# Predictions of a model fitted to DFT

* Y3LuO6 (P21), (011) surface, from the bulk band edges: ML-HSE06 hybrid DFT ionization potential 6.1 eV
* Ru (0001)–1L PdSe₂ interface: ML-r2SCAN+rVV10 with HSE06 band edges (remark: this method failed a lab check) electron barrier 1.1 eV
* NbC (100)–1L WS₂ interface: ML-r2SCAN+rVV10 with HSE06 band edges (remark: this method failed a lab check) electron barrier 0.2 eV
* Sr5Si3 on 6H-SiC(0001): ML-r2SCAN with HSE06 band edges (remark: this method failed a lab check) electron barrier 0.8 eV
* (011)-oriented orthorhombic Ge1 Ir1 surface (Pnma): an ML model of the study of adsorption in HSE06 (starting from r2SCAN's structures) adsorption energy of H by HSE06 -0.6 eV
* a-SiO₂/a-HfO₂ interface with Ce–Tc oxide interlayer (cation ratio 75:25): ML-r2SCAN meta-GGA (remark: a learned potential made the glass; this method failed a lab check; the HfO2 is largely crystalline) threshold shift -0.45 V
* K₀.₅Ag₀.₅NbO₃/LaAlO₃ heterostructure on a (001) SrTiO₃ substrate: an ML model of a dielectric-dependent hybrid + SOC (remark: this method failed a lab check) electron barrier from the first layer into the second 2.4 eV
* YSi₂ (101̄0) [P6/mmm]/Ni₂B (101) [I4/mcm]: ML-r2SCAN+rVV10 (remark: this method failed a lab check) work of separation 4.0 J/m²
* orthorhombic Cd1 F4 Li2 (Cmmm): ML-r2SCAN meta-GGA shear modulus 24 GPa
* Ba6Pd3Au (P21/m): ML-r2SCAN meta-GGA plasma frequency 1.7 eV
* rhombohedral Ag1 Bi2 K5 (R3̄m), vacancy on the Ag sublattice: ML-DD-RSH-CAM (remark: further charges may be stable) transition level above valence band (0/-1) 1.0 eV
* largely disordered Pb3Zr on amorphous HfO2 with 2 O/nm² between them: ML-r2SCAN meta-GGA (remark: a learned potential made the glass; this method failed a lab check) effective work function 4.0 eV
* melt-quenched amorphous P₀.₅₅Te₀.₄₅Ox: ML-r2SCAN+rVV10 (remark: a learned potential made the glass) density 4.2 g/cm³
* orthorhombic Ag7 Al6 K1 Se10 Te3 (Imm2): ML-r2SCAN meta-GGA mean lattice thermal conductivity with one isotope of each element at 300 K by the Boltzmann equation in r2SCAN 0.4 W/(m K)
* a-PrPO₄/4H-SiC gate stack: ML-r2SCAN with hybrid band edges (remark: a learned potential made the glass; this method failed a lab check; 4f levels left out) electron barrier 2.6 eV
* tetragonal O18 Ta6 Tm1 Y1 (P4/mmm): ML-r2SCAN meta-GGA hole mass 2.4 m_e
* tetragonal Ir1 Si3 Zr1 (I4mm): ML-GGA-PBEsol bulk modulus 169 GPa
* TaO₂ (100) [P4₂/mnm] deposited on NiO (100) [Fm3̄m]: ML-r2SCAN+rVV10 with HSE06 band edges (remark: this method failed a lab check) electron barrier 2.2 eV
* SnBr2Cl3 (P-1), (1-10) surface: ML-r2SCAN+rVV10 ionization potential 7.3 eV
* LaAl₀.₂₅Ga₀.₇₅O₃/BiGaO₃ heterostructure on a (001) SrTiO₃ substrate: an ML model of a dielectric-dependent hybrid + SOC (remark: this method failed a lab check) hole barrier from the first layer into the second -1.0 eV
* tetragonal As1 Cr1 Li1 O6 (P4₂/nmc): ML-r2SCAN meta-GGA electron effective mass 3 m_e
* crystalline Mo₃W gate on a-Al₂O₃, interfacial oxygen 4.5 nm⁻²: ML-r2SCAN meta-GGA (remark: a learned potential made the glass; this method failed a lab check) effective work function 4.5 eV
* Zn0.625Mg0.375S0.9375Te0.0625/AlAs0.125Sb0.875 on InAs(001): ML-HSE06 + SOC (remark: this method failed a lab check) electron barrier from the first layer into the second 0.7 eV
* triclinic Mn3 Ni2 O24 Ti1 V6 (P1): ML-r2SCAN+U electron effective mass 6 m_e